Estimates from a network trained on simulations for real and hypothetical materials:

ML-r²SCAN+rVV10 predicts that ordered As2Se1.5S1.5 [Pm, monoclinic] (temperature: 300) has an isotopically pure average lattice thermal conductivity at 300 K (r2SCAN, BTE) of 1.45 W/m-K.
ML-r²SCAN+rVV10 predicts that Cs4ZrTe4 [P42/nmc, tetragonal] (calculated at 300 K) has a phonon thermal conductivity of the isotopically pure crystal of 0.304 W/m-K.